## Sb0.03S0.97 glass
ML-r2SCAN with HSE06's shift results
remark: a learned potential made the glass; this method failed a lab check
estimated Tauc gap energy E_T: 2.4 eV

## Ag0.06Al0.06Sb0.88 glass
ML-r2SCAN with HSE06's shift results
remark: a learned potential made the glass; this method failed a lab check
estimated Tauc gap energy E_T: 0.3 eV

## silicon germanium boron oxynitride glass (Ge/(Si+Ge+B) = 0.26, B/(Si+Ge+B) = 0.05, N/(N+O) = 0.45)
ML-r2SCAN with HSE06's shift results
remark: a learned potential made the glass; this method failed a lab check
estimated Tauc gap energy E_T: 4.4 eV

## Al0.48P0.23Zr0.17Sr0.12O1.755 glass
ML-r2SCAN with HSE06's shift results
remark: a learned potential made the glass; this method failed a lab check
estimated Tauc gap energy E_T: 5.8 eV